## rhombohedral Au₅Sn₆Ga₆Sr₇ (space group R3̄m, no. 166), (0001)-oriented surface
ML-r2SCAN+rVV10 results
surface energy: 0.82 J/m²

## tetragonal AlZn₂LaGe (space group P4/nmm, no. 129), (112)-oriented surface
ML-DFT-r2SCAN results
surface energy: 1.00 J/m²

## MnNb8Mo3O32 (space group P1), (1-10) surface
ML-DFT-r2SCAN results
surface energy: 0.66 J/m²

## Ti3MoC4 (space group P-3), (0001) surface
ML-DFT-r2SCAN results
surface energy: 3.46 J/m²